Machine-learning estimates, not calculations

According to ML-estimated DFT-HSE06, a complex of a Te-for-O substitution and an Ag-for-Sc substitution in cubic Sc2O3 (Ia-3, no. 206) has an E_b for neutral pair from neutral constituents (energy cost of separating the pair) of 2.98 eV.

According to estimated DFT-HSE06, a complex of an Y-for-La substitution and a S-for-O substitution in hexagonal La2O3 (P-3m1, no. 164) (remark: shallow levels aren't counted) has a (6+/4+) thermodynamic transition level above the valence band edge of 1.15 eV.

At the ML-DFT-HSE06 level, a complex of a Mg-for-Zn substitution and an As-for-O substitution in B4 ZnO (remark: shallow levels aren't counted) shows a (+/0) thermodynamic transition level above the valence band edge of 0.95 eV.

According to ML-DFT-r2SCAN, vacancy-assisted diffusion of substitutional W on Ga sites in wurtzite GaN (P63mc, no. 186) (neutral) has a migration barrier of 2.74 eV.